Surrogate-model predictions

Ga(010) deposited on C54-type TiSi2(001)
functional: ML-estimated r2SCAN+rVV10
remark: this method has passed no lab check, and failed one on pairs that react
separation work: 2.12 J m⁻²

Bi4Se3(0001) [R-3m] on a MgTiO3(0001) [R-3] substrate
functional: ML-estimated r2SCAN+rVV10
remark: this method failed a lab check: work of separation
ideal work of separation (W_sep): 0.4 J m⁻²

NbRu(101) [P4/mmm] on a CsICl2(10-11) [R-3m] substrate
functional: ML-estimated r2SCAN+rVV10
remark: this method failed a lab check: work of separation
ideal work of separation (W_sep): 2.32 J m⁻²

Im-3m Na(111) on P4/mmm TaRu(111)
functional: ML-estimated r2SCAN+rVV10
ideal work of separation (W_sep): 1.76 J m⁻²

I4/mcm Mo2B(101) on Cmcm ScGe(001)
functional: ML-estimated r2SCAN+rVV10
ideal work of separation (W_sep): 3.69 J m⁻²

Pnma GdScO3(110) on 4H SiC(11-20)
functional: ML-estimated r2SCAN+rVV10
ideal work of separation (W_sep): 2.87 J m⁻²

Pm-3m ScAl3(100) on Fm-3m CaO(100)
functional: ML-estimated r2SCAN+rVV10
remark: this method failed a lab check: work of separation
ideal work of separation (W_sep): 0.79 J m⁻²

P63/mmc Os(10-11) on R-3m PtCoO2(0001)
functional: ML-estimated r2SCAN+rVV10
ideal work of separation (W_sep): 6.69 J m⁻²

Ba2Nb5O9(001) [P4/mmm] on a NdSe2(100) [P2_1/c] substrate
functional: ML-estimated r2SCAN+rVV10
remark: this method failed a lab check: work of separation
ideal work of separation (W_sep): 1.35 J m⁻²

W(100) [Im-3m] on a Ca4Bi2O(001) [I4/mmm] substrate
functional: ML-estimated r2SCAN+rVV10
remark: this method failed a lab check: work of separation
ideal work of separation (W_sep): 1.59 J m⁻²

TiGa3(001) [I4/mmm] on a HfB12(100) [Fm-3m] substrate
functional: ML-estimated r2SCAN+rVV10
ideal work of separation (W_sep): 3.9 J m⁻²

VNi3(001) [I4/mmm] on a Mn2Au(110) [I4/mmm] substrate
functional: ML-estimated r2SCAN+rVV10
ideal work of separation (W_sep): 3.98 J m⁻²

Co2MnSi(111) [Fm-3m] on an In(110) [I4/mmm] substrate
functional: ML-estimated r2SCAN+rVV10
ideal work of separation (W_sep): 2.78 J m⁻²

Nb3Te4(10-10) [P6_3/m] on a Zr3GeO8(001) [I-42m] substrate
functional: ML-estimated r2SCAN+rVV10
remark: this method failed a lab check: work of separation
ideal work of separation (W_sep): 1.24 J m⁻²

NbAu2(10-10) [P6/mmm] on a NbAs(103) [I4_1md] substrate
functional: ML-estimated r2SCAN+rVV10
ideal work of separation (W_sep): 3.56 J m⁻²

I4/mmm SrGa4(103) on Fd-3m MgCu2(111)
functional: ML-estimated r2SCAN+rVV10
ideal work of separation (W_sep): 2.17 J m⁻²

Ac(100) [Fm-3m] on a FeNi(001) [P4/mmm] substrate
functional: ML-estimated r2SCAN+rVV10
ideal work of separation (W_sep): 2.38 J m⁻²

Ir2P(110) [Fm-3m] on a Bi2Te3(0001) [R-3m] substrate
functional: ML-estimated r2SCAN+rVV10
remark: this method failed a lab check: work of separation
ideal work of separation (W_sep): 1.21 J m⁻²

SnF4(001) [I4/mmm] on a GdGaO3(001) [Pnma] substrate
functional: ML-estimated r2SCAN+rVV10
ideal work of separation (W_sep): 1.62 J m⁻²

Sc5Ge3(0001) [P6_3/mcm] on a MgPd(111) [Pm-3m] substrate
functional: ML-estimated r2SCAN+rVV10
ideal work of separation (W_sep): 3.43 J m⁻²

Au(111) deposited on NaCl(110)
functional: ML-estimated r2SCAN+rVV10
remark: this method failed a lab check: a work of adhesion's change between two substrates
separation work: 0.46 J m⁻²

Pt3Te4(0001) [R-3m] on a PtS(100) [P4_2/mmc] substrate
functional: ML-estimated r2SCAN+rVV10
remark: this method failed a lab check: work of separation
ideal work of separation (W_sep): 1.14 J m⁻²

CuZn(110) on C-ended Ti3AlC(001) (antiperovskite structure)
functional: ML-estimated r2SCAN+rVV10
remark: this method has passed no lab check, and failed one on pairs that react
separation work: 2.57 J m⁻²

TmAu(110) [Pm-3m] on a WSi2(110) [I4/mmm] substrate
functional: ML-estimated r2SCAN+rVV10
ideal work of separation (W_sep): 3.01 J m⁻²